Output of a DFT surrogate for materials that may not exist (not first-principles results).

ML-r2SCAN meta-GGA predicts that alpha-indium iodate has a Debye temperature θ_D of 223 K. ML-r2SCAN meta-GGA predicts that Al3Si (I4/mmm) has a Debye temperature θ_D of 456 K. ML-r2SCAN meta-GGA predicts that La2Mn3PdZn4 (P-4m2) has a Debye temperature θ_D of 242 K. ML-r2SCAN meta-GGA predicts that Zr3Co3Si (C2/m) has a Debye temperature θ_D of 360 K. ML-r2SCAN+U predicts that Ca3FeMoO7 (I4mm) has a Debye temperature θ_D of 557 K. ML-r2SCAN meta-GGA gives Y2Pd2Sn3 (C2/m) a Debye temperature θ_D of 261 K. ML-r2SCAN+rVV10 gives TaTe (P4/nmm) a Debye temperature θ_D of 193 K. ML-r2SCAN meta-GGA gives Ba8Al7Cu8BiSb8O48 (R-3m) a Debye temperature θ_D of 506 K.